Machine-learning estimates, not calculations

| compound | space group | system | functional | remark | result |
|---|---|---|---|---|---|
| ceria (CeO2) | - | Se-on-O substitution paired with the La-on-Ce substitution at nearest-neighbour distance | ML-HSE06 | - | binding energy (positive if they attract) (La_Ce(-1) + Se_O(+2) → La_Ce–Se_O(+1)) 0.72 eV |
| bixbyite In2O3 | - | Mo on In's site next to S on O's site | ML-estimated HSE06 | - | charge-neutral pair binding energy 0.27 eV |
| tetragonal SrTiO3 | I4/mcm | O occupying one Ti site immediately neighbouring C at a site normally held by Sr | estimated HSE06 | - | fixed-charge binding energy (q = +2) 0.78 eV |
| CuAu-I ordered InGaAs2 | P-4m2 | Cu_i defect in the first coordination shell of the Na interstitial, an ordered alloy | surrogate HSE06 | - | fixed-charge binding energy (q = +2) -0.18 eV |
| sinoite (Si2N2O) | - | first-neighbour pair formed by the H_i defect and Zr occupying one Si site | ML-estimated HSE06 | - | binding energy (positive if they attract) (Zr_Si(0) + H_i(+1) → Zr_Si–H_i(+1)) 0.51 eV |
| HfZrO4 | Pc | V_Zr-Fe_i pair, an ordered alloy | estimated HSE06 | - | binding energy with pair and constituents neutral 7.27 eV |
| fcc Ag | - | Pd_Ag-V_Ag pair | ML-estimated r2SCAN | - | kinetic barrier to long-range diffusion 0.72 eV |
| wurtzite GaN | - | Be on Ga's site next to interstitial N | surrogate HSE06 | - | charge-conserving binding energy for Be_Ga(0) + N_i(+2) → Be_Ga–N_i(+2) 2.75 eV |
| Al2O3 | C2/m | Mo migration by the interstitial mechanism, θ-phase, charge +3 | ML-r2SCAN | - | long-range migration barrier 1.63 eV |
| quartz (SiO2) | P3221 | Li interstitial and a vacancy left by a missing O atom side by side | ML-estimated HSE06 | - | neutral-state association energy 1.42 eV |
| anatase TiO2 | - | zinc on the titanium site paired with a copper interstitial | ML-predicted HSE06 | shallow levels aren't counted | depth of the 0/-1 level below the CBM 1.26 eV |
| C | Fd-3m | Sn in place of one C atom paired with a Li_i interstitial | ML-HSE06 | - | binding energy at E_F = mid-gap 0.67 eV |
| polar orthorhombic HfO2 | - | complex of Si replacing an O atom and a Li interstitial | ML-estimated HSE06 | shallow levels aren't counted | +5/+3 ionization level above the VBM 2.64 eV |
| wurtzite AlN | P63mc | complex of carbon on the nitrogen site and iron on the aluminum site | ML-estimated HSE06 | shallow levels aren't counted | transition level above valence band (+1/0) 0.7 eV |
| InGaZnO4 | P2/m | complex of substitutional magnesium on the indium sublattice and substitutional nitrogen on the oxygen sublattice, an ordered alloy | ML-predicted HSE06 | - | charge-neutral pair binding energy 0.53 eV |
| 3C-SiC | F-43m | B atom occupying a C site paired with a Ni_i interstitial | ML-estimated HSE06 | - | equilibrium binding energy at the conduction band's bottom 0.45 eV |
| MgO | Fm-3m | first-neighbour pair formed by a single Ge atom replacing Mg and Fe occupying one Mg site | estimated HSE06 | - | binding energy of the pair in charge state +3 -0.7 eV |
| zinc-blende InP | F-43m | Cd_In-Li_In pair | surrogate HSE06 | shallow levels aren't counted | 0/-1 charge-state transition energy above the VBM 0.27 eV |
| hexagonal La2O3 | - | La on O's site next to Sn on La's site | surrogate HSE06 | - | pair binding energy (La_O(+5) + Sn_La(+1) → La_O–Sn_La(+6)) 0.73 eV |
| β-Si3N4 | - | La_Si-Ti_Si pair | surrogate HSE06 | - | binding energy with the Fermi level at the conduction band's bottom -0.7 eV |
| bixbyite Sc2O3 | - | single Ge atom replacing Sc paired with substitutional Al on the Sc site at nearest-neighbour distance | estimated HSE06 | - | binding energy of the +1 complex 0.24 eV |
| YOF | R-3m | C interstitial in charge state 0, rhombohedral | ML-estimated r2SCAN | - | activation energy for migration 1.56 eV |
| rhombohedral perovskite LaAlO3 | - | complex of As replacing an Al atom and Ba substituting for Al | surrogate HSE06 | - | binding energy (positive if they attract) (As_Al(+2) + Ba_Al(-1) → As_Al–Ba_Al(+1)) 0.57 eV |
| BN | - | B-site La with an adjacent B vacancy, q = -3, zinc-blende | ML-predicted r2SCAN | - | energy barrier for diffusion (excluding formation) 4.01 eV |
| hafnon, HfSiO4 | - | interstitial Ar [0] | surrogate r2SCAN | - | activation energy for migration 0.17 eV |
| 2H-MoS2 | P63/mmc | Re on Mo's site next to S on Mo's site | ML-predicted HSE06 | - | binding energy (positive if they attract) (Re_Mo(+1) + S_Mo(-1) → Re_Mo–S_Mo(0)) 0.6 eV |
| wurtzite ZnO | - | titanium on the zinc site beside a Si_Zn substitution | ML-estimated HSE06 | shallow levels aren't counted | location of ε(+3/+2) above the valence band edge 2.06 eV |
| zinc-blende GaAs | - | vacant As site next to a Mn interstitial | ML-predicted HSE06 | shallow levels aren't counted | +2/+1 ionization level above the VBM 0.32 eV |
| diamond cubic Si | Fd-3m | nearest-neighbour configuration of the Cr interstitial and Sb on the Si sublattice | ML-estimated HSE06 | shallow levels aren't counted | +2/+1 ionization level above the VBM 0.7 eV |
| monoclinic ZrO2 | - | 1NN complex of substitutional La on the Zr site with an interstitial Cl atom | surrogate HSE06 | shallow levels aren't counted | position of the 0/-1 level above the VBM 2.56 eV |
| zinc-blende ZnS | F-43m | nearest-neighbor pair of niobium in place of one zinc atom and barium in place of one zinc atom | surrogate HSE06 | - | fixed-charge binding energy for Ba_Zn(0) + Nb_Zn(-1) → Ba_Zn–Nb_Zn(-1) 0.08 eV |
| Nb | - | vacancy-assisted Ge on Nb sites (with V_Nb), bcc | estimated r2SCAN | - | kinetic barrier to long-range diffusion 0.98 eV |